Surrogate-model predictions

Crystal	Method	Remark	Interfacial work of separation [J m-2]
HoHg(110)/Ca3SiO(100)	estimated r2SCAN+rVV10	this method failed a lab check: work of separation	1.48
P63/mmc Ti(0001) on R-3c Ti2O3(0001)	estimated r2SCAN+rVV10	-	3.59
Ca(001) on GaN(10−10) (wurtzite structure)	estimated r2SCAN+rVV10	this method failed its lab check	2.01
Cu3Al(001)/LaBO3(100)	estimated r2SCAN+rVV10	this method failed a lab check: work of separation	1.17
P-3m1 Cs2PtC2(11-20) on Pnma SrCO3(101)	estimated r2SCAN+rVV10	-	0.6
DyH2(111)/CoGa(111)	estimated r2SCAN+rVV10	-	2.89
SrSn2As2(0001)/Hf2N2S(0001)	estimated r2SCAN+rVV10	this method failed a lab check: work of separation	0.45
LaLuO3(100)/SiS2(110)	estimated r2SCAN+rVV10	-	0.3
TbZn(110)/ScAl3(110)	estimated r2SCAN+rVV10	-	2.22
HfMo2(100)/ZrTe3(001)	estimated r2SCAN+rVV10	-	2.34
TiSi2(001) [Fddd]/YCo5(11-21)	estimated r2SCAN+rVV10	-	4.03
PtIn2(110)/YbSi2(10-11)	estimated r2SCAN+rVV10	-	1.68